Estimated by a model fitted to DFT

| crystal | space group | system | method | result |
|---|---|---|---|---|
| monoclinic HfO2 | - | 1NN complex of interstitial O with the Al-on-Hf substitution | ML-predicted HSE06 | E_B (neutral) 1.27 eV |
| wurtzite AlN | - | Ca on Al's site next to In on Al's site | ML-HSE06 | binding energy associated with Ca_Al(+1) + In_Al(0) → Ca_Al–In_Al(+1) -0.02 eV |
| periclase (MgO) | - | Sc_Mg-Li_i pair | ML-HSE06 | binding energy of the neutral pair 0.55 eV |
| θ-Al2O3 | - | F_O substitutional defect paired with one C atom in place of a host O atom at nearest-neighbour distance | surrogate HSE06 | binding energy (positive if they attract) (C_O(+2) + F_O(+1) → C_O–F_O(+3)) -0.78 eV |
| zinc-blende InP | - | complex of one Co atom in an interstitial position and the Ti-on-In substitution at nearest-neighbour separation | surrogate HSE06 | energy lowering upon pairing, Ti_In(0) + Co_i(+1) → Ti_In–Co_i(+1) 0.22 eV |
| diamond | - | phosphorus replacing a carbon atom next to an extra, interstitial chlorine atom | surrogate HSE06 | binding energy (positive if they attract) (between neutral defects) 1.9 eV |
| sphalerite ZnTe | - | Sn_Zn-H_i pair | ML-HSE06 | binding energy (positive if they attract) (Sn_Zn(0) + H_i(+1) → Sn_Zn–H_i(+1)) 0.93 eV |
| InGaZnO4 | P2/m | Ga monovacancy immediately neighbouring a single Si atom replacing Ga, an ordered alloy | ML-HSE06 | reaction energy gain for Si_Ga(+1) + v_Ga(-3) → Si_Ga–v_Ga(-2) 1.39 eV |
| Hf0.5Zr0.5O2 in hafnia's polar orthorhombic form, with Hf and Zr in alternate (001) planes | - | Si on the O sublattice and Mn on the Hf sublattice on neighbouring sites | ML-estimated HSE06 | binding energy (positive if they attract) (Mn_Hf(-2) + Si_O(+2) → Mn_Hf–Si_O(0)) 2.67 eV |
| rutile SnO2 | - | complex of a Ca_Sn substitution and P at an O site | ML-HSE06 | binding energy (positive if they attract) (Ca_Sn(-1) + P_O(+5) → Ca_Sn–P_O(+4)) 4.59 eV |
| rutile GeO2 | - | nearest-neighbor pair of interstitial F and Al replacing a Ge atom | ML-predicted HSE06 | binding energy (attraction positive) for Al_Ge(0) + F_i(+1) → Al_Ge–F_i(+1) 0.93 eV |
| sinoite (Si2N2O) | - | V_O-H_i pair | ML-predicted HSE06 | binding energy in the neutral charge state 1.76 eV |
| 4H-SiC | P63mc | nearest-neighbor pair of a F atom at an interstitial site and a Mg atom occupying a Si site | ML-predicted HSE06 | pair binding energy for a Fermi level at mid-gap 0.91 eV |
| BN | F-43m | W_B-V_N complex | ML-estimated HSE06 | pair binding energy at total charge +2 2.26 eV |
| diamond cubic Si | Fd-3m | Al at a site normally held by Si and Be substituting for Si side by side | surrogate HSE06 | pair binding energy at total charge -3 -1.14 eV |
| β-Ga2O3 | - | substitutional aluminum on the gallium sublattice next to selenium replacing an oxygen atom | ML-HSE06 | binding energy (positive if they attract) (Fermi level at the host's own trapped hole's level) 0.41 eV |